## orthorhombic Mg2CdTe3 (Cmc2_1, orthorhombic), Cd vacancy
ML-r2SCAN+rVV10 with HSE06 band edges results
remark: further charges may be stable
(0/1-) acceptor level above the valence band: 0.88 eV

## tetragonal ordered BeTe0.5S0.5 (I-42d, tetragonal), vanadium-on-Be substitution
ML-r2SCAN with HSE06 band edges results
remark: further charges may be stable
(0/1-) acceptor level above the valence band: 2.96 eV

## Ba2ZnSi2O7 (C2/c), Li on Zn's site
ML-DD-RSH-CAM results
remark: further charges may be stable
(0/1-) acceptor level above the valence band: 2.46 eV

## orthorhombic ordered ZnSn0.5Si0.5N2 (Pmn2_1, orthorhombic), Li-on-Zn substitution
ML-r2SCAN with HSE06 band edges results
remark: further charges may be stable
(0/1-) acceptor level above the valence band: 0.47 eV

## HfSe2 (P63/mmc), interstitial Hf
ML-r2SCAN+rVV10 with HSE06 band edges results
remark: further charges may be stable
(0/1-) acceptor level above the valence band: 1.51 eV

## Bi2Si3O9 (P63/m), P on Si's site
ML-DD-RSH-CAM results
remark: further charges may be stable
(0/1-) acceptor level above the valence band: 5.88 eV

## scheelite-type RbIO4, N-on-O substitution
ML-r2SCAN with HSE06 band edges results
remark: further charges may be stable
(0/1-) acceptor level above the valence band: 3.17 eV

## orthorhombic Sr3AsP (Pnma, orthorhombic), Ge-on-P substitution
ML-hybrid DFT (HSE06) results
remark: further charges may be stable
(0/1-) acceptor level above the valence band: 0.87 eV

## orthorhombic Nb2Pd3Se8 (Pbam, orthorhombic), N-on-Se substitution
ML-r2SCAN with HSE06 band edges results
remark: further charges may be stable
(0/1-) acceptor level above the valence band: 0.44 eV

## monoclinic ordered CaAl1.5Ga1.5N3 (Cc, monoclinic), C-on-N substitution
ML-r2SCAN with HSE06 band edges results
remark: further charges may be stable
(0/1-) acceptor level above the valence band: 0.59 eV

## tetragonal BaMgAsF (P4/nmm, tetragonal), Sn-on-As substitution
ML-r2SCAN with HSE06 band edges results
remark: further charges may be stable
(0/1-) acceptor level above the valence band: 1.12 eV

## monoclinic LuNbO4 (C2/c, monoclinic), W-on-Nb substitution
ML-hybrid DFT (HSE06) results
remark: further charges may be stable
(0/1-) acceptor level above the valence band: 4.63 eV

## tetragonal MnFe2S4 (I-4, tetragonal), B-on-Fe substitution
ML-hybrid DFT (HSE06) results
remark: further charges may be stable
(0/1-) acceptor level above the valence band: 1.58 eV

## trigonal GaBiN2 (P3m1, trigonal), N on the Ga site
ML-r2SCAN with HSE06 band edges results
remark: further charges may be stable
(0/1-) acceptor level above the valence band: 1.05 eV

## tetragonal Cu2BeSnTe4 (I-4, tetragonal), Cu vacancy
ML-hybrid DFT (HSE06) results
remark: further charges may be stable
(0/1-) acceptor level above the valence band: 0.03 eV

## tetragonal SnO2 (P4_2/mnm, tetragonal), N-on-O substitution
ML-hybrid DFT (HSE06) results
remark: further charges may be stable
(0/1-) acceptor level above the valence band: 2.52 eV

## La2TiWO7Cl2 (P42/m), V on Ti's site
ML-DD-RSH-CAM results
remark: further charges may be stable
(0/1-) acceptor level above the valence band: 3.08 eV

## SiMo2O8 (P213), interstitial H
ML-r2SCAN with HSE06 band edges results
remark: further charges may be stable
(0/1-) acceptor level above the valence band: 4.48 eV

## trigonal BaCu2SnS4 (P3_121, trigonal), O-on-S substitution
ML-r2SCAN with HSE06 band edges results
remark: further charges may be stable
(0/1-) acceptor level above the valence band: 1.73 eV

## orthorhombic ordered Ga0.2Al0.8P (Imm2, orthorhombic), O-on-P substitution
ML-hybrid DFT (HSE06) results
remark: further charges may be stable
(0/1-) acceptor level above the valence band: 1.79 eV

## cubic ordered Ga0.875In0.125As (F-43m, cubic), Ge-on-As substitution
ML-hybrid DFT (HSE06) results
remark: further charges may be stable
(0/1-) acceptor level above the valence band: 0.04 eV

## AgRhSi2O6 (C2/c), N on Si's site
ML-hybrid DFT (HSE06) results
remark: further charges may be stable
(0/1-) acceptor level above the valence band: 1.76 eV

## monoclinic ordered MgSiAs0.5P1.5 (C2, monoclinic), Ga-on-As substitution
ML-r2SCAN with HSE06 band edges results
remark: further charges may be stable
(0/1-) acceptor level above the valence band: 1.28 eV

## monoclinic YScSe3 (C2/m, monoclinic), Al-on-Y substitution
ML-DD-RSH-CAM results
remark: further charges may be stable
(0/1-) acceptor level above the valence band: 1.97 eV